Machine-learning estimates for materials that may not exist (not calculations)

ML-DFT (r2SCAN) run on Cr4Ni2Ag9Pd3 in Cm finished: formation enthalpy = 0.0 eV per atom
ML-hybrid DFT (HSE06) run on LaAc3Al4O12 in P4/mmm finished: formation enthalpy = -3.4 eV per atom
ML-DFT (r2SCAN) run on Sm2Mn2AgRu2Rh in P3m1, no. 156 finished: formation enthalpy = -0.3 eV per atom
ML-r2SCAN+U run on Mn5Ti(AsO4)6 in P1, no. 1 finished: formation enthalpy = -1.8 eV per atom
ML-r2SCAN+D4 run on Bi2Te in P-3m1, no. 164 finished: formation enthalpy = -0.1 eV per atom
ML-r2SCAN+U run on Zr3Ni2CrO9 in P-3m1, no. 164 finished: formation enthalpy = -2.7 eV per atom
ML-r2SCAN+rVV10 run on BaInGeF in P4/nmm, no. 129 finished: formation enthalpy = -1.8 eV per atom
ML-DFT (r2SCAN) run on In3ZrSi2Ga2 in Pn-3m, no. 224 finished: formation enthalpy = -0.1 eV per atom
ML-DFT (r2SCAN) run on I4O in P-3m1, no. 164 finished: formation enthalpy = 0.0 eV per atom
ML-DFT (r2SCAN) run on Mn3PdPt4 in Cmmm, no. 65 finished: formation enthalpy = -0.6 eV per atom
ML-DFT (r2SCAN) run on ZrAgCd in P63/mmc, no. 194 finished: formation enthalpy = -0.1 eV per atom
ML-DFT (r2SCAN) run on MgSnN2 in I41/amd, no. 141 finished: formation enthalpy = -0.4 eV per atom
ML-r2SCAN+rVV10 run on Sr6RhIr in C2/m, no. 12 finished: formation enthalpy = -0.1 eV per atom
ML-revTPSS run on Y8ZrCrAs7 in R-3m, no. 166 finished: formation enthalpy = -1.2 eV per atom
ML-r2SCAN+rVV10 run on XeF2 in Pmc21 finished: formation enthalpy = -0.7 eV per atom
ML-DFT (r2SCAN) run on Pd3GaF8 in R3m, no. 160 finished: formation enthalpy = -1.7 eV per atom
ML-DFT (r2SCAN) run on YScGaGe in P21/m finished: formation enthalpy = -0.9 eV per atom
ML-r2SCAN+rVV10 run on Cu2HfAl in R32 finished: formation enthalpy = -0.3 eV per atom
ML-vdW-DF3-opt2 run on In3PS3 in Pmn21, no. 31 finished: formation enthalpy = -0.5 eV per atom
ML-r2SCAN+rVV10 run on L10 MgIn finished: formation enthalpy = -0.1 eV per atom
ML-DFT (r2SCAN) run on Fe3ZnGe in R-3m, no. 166 finished: formation enthalpy = 0.0 eV per atom
ML-r2SCAN+rVV10 run on Rb3SbS4 in I-43m, no. 217 finished: formation enthalpy = -1.1 eV per atom
ML-DFT (r2SCAN) run on Sc2ZrP2 in P4/mbm finished: formation enthalpy = -1.4 eV per atom
ML-DFT (r2SCAN) run on Ag3Mg2RuO6 in C2/m, no. 12 finished: formation enthalpy = -1.4 eV per atom